{"formula": "orthorhombic NiSi(001) contact on cubic CdS(110)", "xc": "ML-r²SCAN+rVV10 with HSE06 band edges", "remark": "this method failed a lab check", "n-type SBH [eV]": 0.2}
{"formula": "A15 W(110) contact on tetragonal CuBSe₂(110)", "xc": "ML-r²SCAN+rVV10 with HSE06 band edges", "remark": "this method failed a lab check", "n-type SBH [eV]": 1.4}
{"formula": "orthorhombic WP₂(010) contact on cubic ZnS(100), lattice match 2", "xc": "ML-r²SCAN+rVV10 with HSE06 band edges", "remark": "this method failed a lab check", "n-type SBH [eV]": 1.7}
{"formula": "face-centered cubic Al(100) contact on orthorhombic BaB₂Se₆(001)", "xc": "ML-r²SCAN+rVV10 with HSE06 band edges", "remark": "this method failed a lab check", "n-type SBH [eV]": 1.2}
{"formula": "hexagonal Ta₅N₆(0001) contact on ε-ZnO₂H₂(001)", "xc": "ML-r²SCAN+rVV10 with HSE06 band edges", "remark": "this method failed a lab check", "n-type SBH [eV]": 0.7}
{"formula": "hexagonal Ti(10-11) contact on tetragonal Cu₂CdSnS₄(001)", "xc": "ML-r²SCAN+rVV10 with HSE06 band edges", "remark": "this method failed a lab check", "n-type SBH [eV]": 0.4}
{"formula": "hexagonal Ta₂AlC(0001) contact on tetragonal Ga₂AsP(112) [zincblende (110)]", "xc": "ML-r²SCAN+rVV10 with HSE06 band edges", "remark": "this method failed a lab check", "n-type SBH [eV]": 0.7}
{"formula": "P63/mmc Zr(10-11) on P-4m2 AlInAs2(100) [zincblende (110)]", "xc": "ML-r²SCAN+rVV10 with HSE06 band edges", "remark": "this method failed a lab check", "n-type SBH [eV]": 0.5}